{"formula": "amorphous B0.7Mg0.3O1.35 on 4H-SiC", "xc": "ML-r2SCAN with hybrid band edges", "remark": "a learned potential made the glass; this method failed a lab check", "CBO (B0.7Mg0.3O1.35 − 4H-SiC) [eV]": 2.36}
{"formula": "amorphous Ti0.8Ca0.2O1.8/GaN", "xc": "ML-r2SCAN with hybrid band edges", "remark": "a learned potential made the glass; this method failed a lab check", "CBO (Ti0.8Ca0.2O1.8 − GaN) [eV]": 0.86}
{"formula": "amorphous YO1.09N0.27/1L-MoS2", "xc": "ML-r2SCAN with hybrid band edges", "remark": "a learned potential made the glass; this method failed a lab check", "CBO (Y1O1.09N0.27 − MoS2) [eV]": 2.76}
{"formula": "amorphous Nd0.6Ge0.4O1.7/3C-SiC", "xc": "ML-r2SCAN with hybrid band edges", "remark": "a learned potential made the glass; this method failed a lab check; 4f levels left out", "CBO (Nd0.6Ge0.4O1.7 − 3C-SiC) [eV]": 2.35}
{"formula": "amorphous Si0.8Mg0.2O1.8/GaN", "xc": "ML-r2SCAN with hybrid band edges", "remark": "a learned potential made the glass; this method failed a lab check", "CBO (Si0.8Mg0.2O1.8 − GaN) [eV]": 3.75}
{"formula": "amorphous Ta0.7Bi0.3O2.2/4H-SiC", "xc": "ML-r2SCAN with hybrid band edges", "remark": "a learned potential made the glass; this method failed a lab check", "CBO (Ta0.7Bi0.3O2.2 − 4H-SiC) [eV]": 0.17}
{"formula": "amorphous Nb0.9Si0.1O2.45/GaP", "xc": "ML-r2SCAN with hybrid band edges", "remark": "a learned potential made the glass; this method failed a lab check", "CBO (Nb0.9Si0.1O2.45 − GaP) [eV]": 0.11}
{"formula": "amorphous Pr0.8La0.2O2.06N0.23/4H-SiC", "xc": "ML-r2SCAN with hybrid band edges", "remark": "a learned potential made the glass; this method failed a lab check; 4f levels left out", "CBO (Pr0.8La0.2O2.06N0.23 − 4H-SiC) [eV]": 0.07}
{"formula": "amorphous Y0.9Si0.1O1.33N0.15 on GaN", "xc": "ML-r2SCAN with hybrid band edges", "remark": "a learned potential made the glass; this method failed a lab check", "CBO (Y0.9Si0.1O1.33N0.15 − GaN) [eV]": 1.56}
{"formula": "amorphous TbTaO4 on GaN", "xc": "ML-r2SCAN with hybrid band edges", "remark": "a learned potential made the glass; this method failed a lab check; 4f levels left out", "CBO (TbTaO4 − GaN) [eV]": 1.60}
{"formula": "amorphous Bi0.9Mg0.1O1.45/4H-SiC", "xc": "ML-r2SCAN with hybrid band edges", "remark": "a learned potential made the glass; this method failed a lab check", "CBO (Bi0.9Mg0.1O1.45 − 4H-SiC) [eV]": -0.72}
{"formula": "amorphous Al0.9Ba0.1O1.05N0.26/GaSb", "xc": "ML-r2SCAN with hybrid band edges", "remark": "a learned potential made the glass; this method failed a lab check", "CBO (Al0.9Ba0.1O1.05N0.26 − GaSb) [eV]": 2.09}
{"formula": "amorphous Si2B2O7/InAlAs2", "xc": "ML-r2SCAN with hybrid band edges", "remark": "a learned potential made the glass; this method failed a lab check", "CBO (Si2B2O7 − InAlAs2) [eV]": 3.79}
{"formula": "amorphous Tb2Si2O7/1L-MoTe2", "xc": "ML-r2SCAN with hybrid band edges", "remark": "a learned potential made the glass; this method failed a lab check; 4f levels left out", "CBO (Tb2Si2O7 − MoTe2) [eV]": 2.34}
{"formula": "amorphous Sr0.6Ta0.4O1.6/Ga2AsSb", "xc": "ML-r2SCAN with hybrid band edges", "remark": "a learned potential made the glass; this method failed a lab check", "CBO (Sr0.6Ta0.4O1.6 − Ga2AsSb) [eV]": 2.31}
{"formula": "amorphous Ti0.8Si0.2O1.71N0.19/4H-SiC", "xc": "ML-r2SCAN with hybrid band edges", "remark": "a learned potential made the glass; this method failed a lab check", "CBO (Ti0.8Si0.2O1.71N0.19 − 4H-SiC) [eV]": -0.21}
{"formula": "amorphous Al0.6Be0.4O1.3/4H-SiC", "xc": "ML-r2SCAN with hybrid band edges", "remark": "a learned potential made the glass; this method failed a lab check", "CBO (Al0.6Be0.4O1.3 − 4H-SiC) [eV]": 1.31}
{"formula": "amorphous Tb0.9Ti0.1O1.55 on GaN", "xc": "ML-r2SCAN with hybrid band edges", "remark": "a learned potential made the glass; this method failed a lab check; 4f levels left out", "CBO (Tb0.9Ti0.1O1.55 − GaN) [eV]": 1.45}
{"formula": "amorphous Sm0.6La0.4O1.5/GaN", "xc": "ML-r2SCAN with hybrid band edges", "remark": "a learned potential made the glass; this method failed a lab check; 4f levels left out", "CBO (Sm0.6La0.4O1.5 − GaN) [eV]": 1.44}
{"formula": "amorphous Sc0.7Zr0.3O1.65 on Ge", "xc": "ML-r2SCAN with hybrid band edges, after melting in r2SCAN", "remark": "this method failed a lab check", "CBO (Sc0.7Zr0.3O1.65 − Ge) [eV]": 2.50}
{"formula": "amorphous Nd0.9B0.1O1.5/Ge", "xc": "ML-r2SCAN with hybrid band edges", "remark": "a learned potential made the glass; this method failed a lab check; 4f levels left out", "CBO (Nd0.9B0.1O1.5 − Ge) [eV]": 2.67}
{"formula": "amorphous Ta0.9Hf0.1Te2.45/GaN", "xc": "ML-r2SCAN with hybrid band edges", "remark": "a learned potential made the glass; this method failed a lab check", "CBO (Ta0.9Hf0.1Te2.45 − GaN) [eV]": 0.89}
{"formula": "amorphous P0.5Y0.5O1.22N0.52/Si3Ge", "xc": "ML-r2SCAN with hybrid band edges", "remark": "a learned potential made the glass; this method failed a lab check", "CBO (P0.5Y0.5O1.22N0.52 − Si3Ge) [eV]": 2.60}
{"formula": "amorphous Sc0.6Si0.4O1.03N0.44/InGaAs2", "xc": "ML-r2SCAN with hybrid band edges", "remark": "a learned potential made the glass; this method failed a lab check", "CBO (Sc0.6Si0.4O1.03N0.44 − InGaAs2) [eV]": 2.91}
{"formula": "amorphous Si0.6Hf0.4O1.45N0.36/GaSb", "xc": "ML-r2SCAN with hybrid band edges", "remark": "a learned potential made the glass; this method failed a lab check", "CBO (Si0.6Hf0.4O1.45N0.36 − GaSb) [eV]": 2.79}
{"formula": "amorphous Ta0.6Si0.4O1.67P0.42/4H-SiC", "xc": "ML-r2SCAN with hybrid band edges", "remark": "a learned potential made the glass; this method failed a lab check", "CBO (Ta0.6Si0.4O1.67P0.42 − 4H-SiC) [eV]": 0.92}
{"formula": "amorphous La0.7Ta0.3O1.8/Ge", "xc": "ML-r2SCAN with hybrid band edges", "remark": "a learned potential made the glass; this method failed a lab check", "CBO (La0.7Ta0.3O1.8 − Ge) [eV]": 2.77}
{"formula": "amorphous Nd0.6Ta0.4S1.16N0.5/GaN", "xc": "ML-r2SCAN with hybrid band edges", "remark": "a learned potential made the glass; this method failed a lab check; 4f levels left out", "CBO (Nd0.6Ta0.4S1.16N0.5 − GaN) [eV]": 0.74}
{"formula": "amorphous Sc0.9Al0.1O1.5 on monolayer MoTe2", "xc": "ML-r2SCAN with hybrid band edges", "remark": "a learned potential made the glass; this method failed a lab check", "CBO (Sc0.9Al0.1O1.5 − MoTe2) [eV]": 2.29}
{"formula": "amorphous Nb0.6Hf0.4O1.4N0.6 on GaP", "xc": "ML-r2SCAN with hybrid band edges", "remark": "a learned potential made the glass; this method failed a lab check", "CBO (Nb0.6Hf0.4O1.4N0.6 − GaP) [eV]": -0.14}
{"formula": "amorphous Nb0.7Si0.3O2.35/InGaAs2", "xc": "ML-r2SCAN with hybrid band edges", "remark": "a learned potential made the glass; this method failed a lab check", "CBO (Nb0.7Si0.3O2.35 − InGaAs2) [eV]": 1.63}
{"formula": "amorphous Ti0.6In0.4O1.8/SiGe", "xc": "ML-r2SCAN with hybrid band edges", "remark": "a learned potential made the glass; this method failed a lab check", "CBO (Ti0.6In0.4O1.8 − SiGe) [eV]": 0.49}